Estimates for ideal, clean interfaces

Task: estimate the ML-estimated r²SCAN+rVV10 result for tetragonal CuInSe2(101) with a rhombohedral InSe(0001) overlayer.
Answer: separation work 0.19 J/m²

Q: What does ML-estimated r²SCAN+rVV10 give for cubic KMgF3(100) with a cubic TiPtSn(100) overlayer?
A: The separation work is 0.44 J/m².

Task: estimate the ML-estimated r²SCAN+rVV10 result for orthorhombic SrSn(010) with a tetragonal Mo3B2(100) overlayer.
Answer: separation work 1.84 J/m²

Task: estimate the ML-estimated r²SCAN+rVV10 result for cubic ZnGa2O4(111) with an α2-Ti3Al(0001) overlayer (remark: this method failed a lab check: work of separation).
Answer: separation work 3.54 J/m²

Q: What does ML-estimated r²SCAN+rVV10 give for Fd-3m Ti2C(100) on Fd-3m ZnGa2O4(100) (remark: this method failed a lab check: work of separation)?
A: The separation work is 3.53 J/m².

Task: estimate the ML-estimated r²SCAN+rVV10 result for cubic TiCoSb(110) with a rock-salt HoAs(100) overlayer (remark: this method failed a lab check: work of separation).
Answer: separation work 1.64 J/m²

Q: What does ML-estimated r²SCAN+rVV10 give for L12 NbIr3(100) with a fcc Pb(100) overlayer?
A: The separation work is 3.05 J/m².

Q: What does ML-estimated r²SCAN+rVV10 give for tetragonal MoO2(001) with a cubic RuAl(110) overlayer?
A: The separation work is 2.45 J/m².

Q: What does ML-estimated r²SCAN+rVV10 give for fcc Cu(111) with a CsCl-type TbZn(100) overlayer?
A: The separation work is 3.01 J/m².

Q: What does ML-estimated r²SCAN+rVV10 give for trigonal SiTe2(0001) with a delafossite PtCoO2(11-20) overlayer?
A: The separation work is 1.26 J/m².

Task: estimate the ML-estimated r²SCAN+rVV10 result for P6/mmm YCu5(10-10) on P4/mmm SrNb4O6(001).
Answer: separation work 1.91 J/m²

Q: What does ML-estimated r²SCAN+rVV10 give for orthorhombic PbO(100) with a L21 Co2FeAl(111) overlayer (remark: this method failed a lab check: work of separation)?
A: The separation work is 1.1 J/m².

Task: estimate the ML-estimated r²SCAN+rVV10 result for tetragonal CsN3(110) with a tetragonal InGaAs2(100) [zincblende (110)] overlayer.
Answer: separation work 0.18 J/m²

Q: What does ML-estimated r²SCAN+rVV10 give for α-BaCu2S2(101) with a cubic ScPt(111) overlayer (remark: this method failed a lab check: work of separation)?
A: The separation work is 1.68 J/m².

Task: estimate the ML-estimated r²SCAN+rVV10 result for orthorhombic Sr2Nb2O7(010) with a cubic Co2MnGa(110) overlayer (remark: this method failed a lab check: work of separation).
Answer: separation work 1.27 J/m²

Q: What does ML-estimated r²SCAN+rVV10 give for cubic ZnS(110) with a tetragonal NbTe4(110) overlayer (remark: this method failed a lab check: work of separation)?
A: The separation work is 0.24 J/m².

Task: estimate the ML-estimated r²SCAN+rVV10 result for the Cu3Au(111)/Ca-terminated CaSnO3(010) (orthorhombic perovskite type) interface (remark: this method failed a lab check: a work of adhesion's change between two substrates).
Answer: ideal work of separation (W_sep) 0.96 J/m²

Task: estimate the ML-estimated r²SCAN+rVV10 result for rhombohedral NaHF2(01-12) with a monoclinic BiVO4(010) overlayer.
Answer: separation work 0.54 J/m²

Task: estimate the ML-estimated r²SCAN+rVV10 result for cubic C(110) with a C15 LuIr2(110) overlayer (remark: this method failed a lab check: work of separation).
Answer: separation work 4.56 J/m²

Task: estimate the ML-estimated r²SCAN+rVV10 result for P63/mmc Pr(0001) on I4/mmm Mn2Au(103).
Answer: separation work 2.3 J/m²

Q: What does ML-estimated r²SCAN+rVV10 give for hexagonal PdTe(10-10) with a hexagonal TiB2(10-11) overlayer?
A: The separation work is 1.69 J/m².

Task: estimate the ML-estimated r²SCAN+rVV10 result for Pnma TiSi(110) on I41md TaP(001).
Answer: separation work 3.79 J/m²

Q: What does ML-estimated r²SCAN+rVV10 give for P63/mmc Be(10-10) on P-4m2 Ga2AsP(112) [zincblende (110)] (remark: this method failed a lab check: work of separation)?
A: The separation work is 1.48 J/m².

Task: estimate the ML-estimated r²SCAN+rVV10 result for rhombohedral Ba2NF(10-14) with a monoclinic Ni3Sn4(001) overlayer (remark: this method failed a lab check: work of separation).
Answer: separation work 1.12 J/m²

Task: estimate the ML-estimated r²SCAN+rVV10 result for orthorhombic CaAg(111) with a cubic Co2MnSi(211) overlayer.
Answer: separation work 2.52 J/m²

Q: What does ML-estimated r²SCAN+rVV10 give for the CoAl(110)/Zr-terminated SrZrO3(010) (orthorhombic perovskite type) interface (remark: this method failed a lab check: a work of adhesion's change between two substrates)?
A: The ideal work of separation (W_sep) is 1.32 J/m².

Q: What does ML-estimated r²SCAN+rVV10 give for tetragonal Zr2Si(001) with a cubic TiC(100) overlayer?
A: The separation work is 3.8 J/m².

Q: What does ML-estimated r²SCAN+rVV10 give for TiN(001) on AlPO4(10−12) (berlinite structure) (remark: this method failed a lab check: a work of adhesion's change between two substrates)?
A: The ideal work of separation (W_sep) is 0.69 J/m².

Task: estimate the ML-estimated r²SCAN+rVV10 result for hexagonal NiSb(10-10) with an orthorhombic Ag3Sn(100) overlayer.
Answer: separation work 1.31 J/m²

Q: What does ML-estimated r²SCAN+rVV10 give for monoclinic Ba2Bi2O5(100) with a β-Mo2N(100) overlayer (remark: this method failed a lab check: work of separation)?
A: The separation work is 1.45 J/m².

Q: What does ML-estimated r²SCAN+rVV10 give for rhombohedral RbLaSe2(0001) with a monoclinic Gd3BiO3(001) overlayer?
A: The separation work is 0.52 J/m².

Task: estimate the ML-estimated r²SCAN+rVV10 result for CsCl-type TlCl(100) with a rhombohedral Bi3Se4(0001) overlayer (remark: this method failed a lab check: work of separation).
Answer: separation work 0.2 J/m²